Surrogate-model predictions

- monoclinic zirconia in #14, gallium-vacancy pair (Ga_O–Va_O): ML-estimated HSE06 (remark: shallow levels aren't counted) E(−2/−1) - E_VBM 4.67 eV
- ZnS in F-43m, W migration by the interstitial mechanism, zinc-blende, charge 0: estimated r²SCAN migration barrier 1.24 eV
- wurtzite ZnO, K on Zn's site next to Se on O's site: surrogate HSE06 (remark: shallow levels aren't counted) E(0/+1) - E_VBM 0.99 eV
- SiC in P63mc, Cd migration by the vacancy mechanism, 4H, on Si's site, paired with a vacancy of Si, charge -2: surrogate r²SCAN migration barrier 3.69 eV